# Estimates from a network trained on simulations for real and hypothetical materials (not calculations)

When a Fe1 Mg4 O16 Sc7(11-2) slab in C2/m is calculated with ML-r²SCAN, the surface energy is 1.29 J/m2.
We ran ML-r2SCAN+rVV10 on As1 Gd1 O3 in R-3 (remark: without LO-TO splitting) and found that its top optical phonon is 756 cm-1.
When crystalline V3ScN4 on amorphous ZrO2 is calculated with ML-r²SCAN (remark: a learned potential made the glass; this method failed a lab check), the effective work function is 3.76 eV.
We ran ML-r²SCAN on Au3 P1 Te4 in Pmn21 and found that its shear modulus is 13.2 GPa.
We ran ML-r²SCAN on Ag2 Ti3 V1 in P4/mmm and found that its energy of formation is 0.01 eV/atom.
We ran ML-HSE on Sc16OsW15N48 in P1 and found that its electronic permittivity is 8.4.
When GaN with a TaO1.82N0.45 overlayer is calculated with ML-r2SCAN with hybrid band edges (remark: a learned potential made the glass; this method failed a lab check), the electron barrier is 0.81 eV.
When Cd1 Cs2 Hg1 Sb2 in P-6m2 is calculated with ML-HSE, the estimated band gap is 0.26 eV.
When Cu1 S3 Sb1 Sr1 in P-1 is calculated with ML-HSE, the estimated band gap is 2.08 eV.
When an Al2 Hf1 N2 Ru2 Zr9(0001) slab in R-3m is calculated with ML-RPBE, the adsorption energy of CO by RPBE is -2.61 eV.
We ran ML-r²SCAN on Tl and Ga on each other's sites in Ga1 O3 Tl1 in Pnma (charge: 0) and found that its energy to exchange two nearby atoms is 1.56 eV.
When a crystalline Re3Ti/Al2O3 stack, with 2 O/nm² at the interface is calculated with ML-r²SCAN (remark: a learned potential made the glass; this method failed a lab check), the effective work function is 4.42 eV.